Neural-network predictions for possibly hypothetical materials:

Ta2BaNa2O7 (space group No. 139)
functional: ML-r2SCAN+rVV10
energy separation between the two highest valence bands: 0.00 eV

Sn7In5 (space group No. 25)
functional: ML-r2SCAN meta-GGA
DOS(E_F) (with SOC): 0.48 per eV per atom

Cu11Sb3 (space group No. 38)
functional: ML-r2SCAN meta-GGA
crystallographic density D_x: 8.9 g/cm^3

Ga5Sc2Y2Ca2 (space group No. 12)
functional: ML-r2SCAN meta-GGA
shear wave velocity: 2.8 km/s